Approximate values from a learned model:

ML-r2SCAN+rVV10 predicts that amorphous Si76Zr17B7 oxynitride with 60% N (remark: a learned potential made the glass) has a mass density of 3.26 g/cm3.
ML-r2SCAN+rVV10 gives a-Ge44S27Se29 (remark: a learned potential made the glass) a mass density of 4.06 g/cm3.
ML-r2SCAN meta-GGA predicts that amorphous Ni66Si30Ca4 (remark: a learned potential made the glass) has a mass density of 6.94 g/cm3.
ML-r2SCAN+rVV10 gives a-K0.5Al0.31Si0.19O1.095 (remark: a learned potential made the glass) a mass density of 2.51 g/cm3.
ML-r2SCAN meta-GGA gives Bi3Ni25W72 metallic glass (remark: a learned potential made the glass) a mass density of 16.46 g/cm3.
ML-r2SCAN meta-GGA gives B13Ca29Zr58 metallic glass (remark: a learned potential made the glass) a mass density of 4.15 g/cm3.
ML-r2SCAN meta-GGA gives amorphous Co69Zr16Al15 (remark: a learned potential made the glass) a mass density of 7.51 g/cm3.
ML-r2SCAN+rVV10 predicts that a-Nb0.7Al0.3O2.2 (remark: a learned potential made the glass) has a mass density of 4.04 g/cm3.
ML-r2SCAN+rVV10 predicts that a-In0.46Hf0.28Si0.26O1.77 (remark: a learned potential made the glass) has a mass density of 6.43 g/cm3.
ML-r2SCAN+rVV10 gives a-Ti0.76Ta0.19Pb0.05O2.045 (remark: a learned potential made the glass) a mass density of 5.18 g/cm3.
ML-r2SCAN+rVV10 gives a-B0.71Al0.25Y0.04OxNy (N/(N+O) = 0.64) (remark: a learned potential made the glass) a mass density of 2.61 g/cm3.
ML-r2SCAN+rVV10 gives a-Te0.51Ge0.49O2 (remark: a learned potential made the glass) a mass density of 4.93 g/cm3.
ML-r2SCAN+rVV10 predicts that a-Ge23Si41Te36 (remark: a learned potential made the glass) has a mass density of 4.39 g/cm3.
ML-r2SCAN+rVV10 gives a-As30S28Sb42 (remark: a learned potential made the glass) a mass density of 4.93 g/cm3.
ML-r2SCAN+rVV10 predicts that a-Si0.67Al0.33OxNy (N/(N+O) = 0.1) (remark: a learned potential made the glass) has a mass density of 2.53 g/cm3.
ML-r2SCAN+rVV10 gives a-W0.68Si0.32OxNy (N/(N+O) = 0.28) (remark: a learned potential made the glass) a mass density of 6.02 g/cm3.
ML-r2SCAN+rVV10 gives a-Si0.7Zr0.3OxNy (N/(N+O) = 0.39) (remark: a learned potential made the glass) a mass density of 3.56 g/cm3.
ML-r2SCAN+rVV10 predicts that a-In0.41Ga0.25Si0.2Ge0.14O1.67 (remark: a learned potential made the glass) has a mass density of 5.19 g/cm3.
ML-r2SCAN+rVV10 gives amorphous In56Zn30Hf14 oxide (remark: a learned potential made the glass) a mass density of 7.03 g/cm3.
ML-r2SCAN+rVV10 predicts that a-In0.58Ga0.37Zn0.05O1.475 (remark: a learned potential made the glass) has a mass density of 6.29 g/cm3.
ML-r2SCAN meta-GGA gives Cu62W38 metallic glass (remark: a learned potential made the glass) a mass density of 13.44 g/cm3.
ML-r2SCAN+rVV10 predicts that a-Hf0.81Ti0.19O2 (remark: a learned potential made the glass) has a mass density of 8.56 g/cm3.
ML-r2SCAN+rVV10 predicts that a-Ca0.48Al0.28Si0.24O1.38 (remark: a learned potential made the glass) has a mass density of 2.87 g/cm3.
ML-r2SCAN+rVV10 gives a-Zn0.74Ga0.15W0.11O1.295 (remark: a learned potential made the glass) a mass density of 5.83 g/cm3.